Machine-learning estimates, not calculations

| Formula | Theory | Remark | Work of separation [J/m²] |
|---|---|---|---|
| WB (112)/ThSe (100) interface | ML-predicted r2SCAN+rVV10 | - | 2.36 |
| P63/mmc Hf(0001) on P21212 Pd7Se4(110) | ML-predicted r2SCAN+rVV10 | - | 4.16 |
| TiTe$_2$ (0001)/PbSe (111) interface | ML-predicted r2SCAN+rVV10 | this method failed a lab check: work of separation | 0.3 |
| TiN (001)/Nb-ended Nb$_2$AlC (0001) | ML-predicted r2SCAN+rVV10 | this method has passed no lab check, and failed one on pairs that react | 3 |
| CuAl (001)/PtGeSe (100) interface | ML-predicted r2SCAN+rVV10 | this method failed a lab check: work of separation | 1.91 |
| Sc$_2$O$_3$ (110)/BaCO$_3$ (001) interface | ML-predicted r2SCAN+rVV10 | - | 0.8 |
| AuSn (0001)/Ni$_2$Si (101) interface | ML-predicted r2SCAN+rVV10 | - | 2.4 |
| Ni$_5$Ge$_3$ (100)/AlInN$_2$ (010) [wurtzite (10-10)] interface | ML-predicted r2SCAN+rVV10 | this method failed a lab check: work of separation | 2.45 |
| NbPd$_3$ (112)/rhombohedral LaAlO$_3$ (11$\bar{2}$0) interface | ML-predicted r2SCAN+rVV10 | this method failed a lab check: work of separation | 1.66 |
| film of Si2N2O(100) [Cmc21] on LiCoO2(0001) [R-3m] | ML-predicted r2SCAN+rVV10 | - | 1.36 |
| GaAs (110)/LiC (011) interface | ML-predicted r2SCAN+rVV10 | - | 0.38 |
| GaO$_2$H (100)/BaMg$_2$P$_2$ (0001) interface | ML-predicted r2SCAN+rVV10 | - | 0.72 |